# Output of a DFT surrogate

MgSiO3 (space group R32), (11-26) surface, from the bulk band edges
functional: ML-DFT (r2SCAN)
valence band maximum below the vacuum level: 7.64 eV

Y11Si2Se8S (space group P2/m)
functional: ML-r²SCAN, quasi-harmonic to first order
r²SCAN orientation-averaged coefficient of linear thermal expansion at 300 K: 11.0 10⁻⁶/K

Sr2SiO4 (space group Cmc21)
functional: ML-DFT (r2SCAN)
lattice contribution to the thermal conductivity at 300 K (directional average, single isotope per element, r2SCAN + BTE): 3.02 W m⁻¹ K⁻¹

monoclinic ZrTe3(001)/tetragonal CuGaSe2(110) stack
functional: ML-r²SCAN+rVV10
remark: this method failed a lab check
interfacial work of separation: 0.28 J/m2

amorphous Si0.5Ge0.5O1.71N0.19 on GaN
functional: ML-r²SCAN with hybrid band edges
remark: a learned potential made the glass; this method failed a lab check
conduction band discontinuity (insulator relative to the semiconductor): 2.03 eV

Mg5O4S (space group Cmc21, No. 36), (0 0 1) slab
functional: ML-DFT (r2SCAN)
valence band maximum below the vacuum level: 5.27 eV

Co0.43Fe0.36P0.13B0.08 metallic glass
functional: ML-DFT (r2SCAN)
remark: a learned potential made the glass
E_form: -0.07 eV per atom

Sr5Si3/GaP(100) Schottky junction
functional: ML-DFT (r2SCAN)
γ_int: -0.54 J/m2